All values below are estimates from a machine-learned model of what the named method would give, not calculations or measurements. Some random noise has been added.

If you need the neutral binding energy (referenced to the two isolated neutral defects, positive if pairing is favoured) for interstitial Co immediately neighbouring one F atom in place of a host Si atom in SiGe, surrogate HSE06 gives 2.4 eV.
For the Co interstitial attached to a vacancy with two Be on neighbouring lattice sites in Si (Fd-3m), we find the surrogate HSE06 trapping energy (energy released when the neutral cluster binds one more neutral interstitial) to be 2.7 eV.
For substitutional Hf on the Si site next to the Y-on-Si substitution in Si, the pair stabilization energy (energy saved by combining two neutral defects into a neutral complex) expected from surrogate HSE06 is 2.67 eV.
Property: pair stabilization energy (energy saved by combining two neutral defects into a neutral complex); system: the Pt_i defect in the first coordination shell of Pt at a site normally held by Si in SiGe, ordered as zinc blende (the real alloy is random); surrogate HSE06 value: about 1.5 eV.
The total neutral-cluster binding energy that surrogate HSE06 assigns to a vacancy whose nearest neighbours include two C and one Si in Ge is 0.31 eV.
Going by surrogate HSE06, the neutral-interstitial binding energy for the Li_i defect held at a vacancy whose nearest neighbours include two S in silicon should be 1.7 eV.
Property: interstitial binding energy (relative to the existing neutral cluster and a distant neutral interstitial, positive if bound); system: one Pt atom in an interstitial position attached to the dopant-decorated vacancy P2V in germanium; surrogate HSE06 value: about 4.1 eV.
Applied to the nearest-neighbour configuration of Li at an interstitial site and W at a site normally held by Si in SiGe (F-43m) (remark: all defects neutral), surrogate HSE06 gives the defect-pair binding energy as 1.2 eV.
For the 1NN complex of the Mg-on-Ge substitution with a single S atom replacing Si in SiGe, ordered as zinc blende (the real alloy is random), we find the surrogate HSE06 binding energy (separated minus paired, all defects neutral) to be about 3.5 eV.
Surrogate HSE06 predicts the binding energy for a defect pair in silicon with Cu substituting for Si next to substitutional S (remark: all defects neutral) to be 2.3 eV.
Property: pairing energy (isolated neutral defects minus neutral pair, positive if bound); system: P occupying one Si site and Mg at a site normally held by Si on neighbouring sites in silicon; surrogate HSE06 value: about 1.83 eV.
With exchange and correlation described by surrogate HSE06, the neutral-state binding energy for a defect pair in germanium with a substitutional Li atom next to the H interstitial is 2.0 eV.
[surrogate HSE06] The binding energy (neutral pair relative to its separate neutral parts, positive if bound) for Bi substituting for Ge and interstitial N on neighbouring sites in SiGe (F-43m) is 1.1 eV.
Within surrogate HSE06, the defect-pair binding energy (all species neutral, positive for attraction) for one Co atom in an interstitial position paired with a single O atom replacing Si at nearest-neighbour distance in SiGe comes to 1.3 eV.
For the complex formed when an extra Mo atom between lattice sites joins a vacancy with four B on neighbouring lattice sites in Ge (Fd-3m), surrogate HSE06 gives the neutral-interstitial binding energy as 4.2 eV.
If surrogate HSE06 is used for a defect pair in silicon with a vacancy on the Si sublattice next to the Pd_Si substitutional defect, the resulting binding energy (energy released when two neutral defects form a neutral pair) is 2.9 eV.
Entry for one S atom in an interstitial position held at a vacancy whose nearest neighbours include one Mg in Ge (remark: all defects neutral): surrogate HSE06 interstitial trapping energy = 3.06 eV.
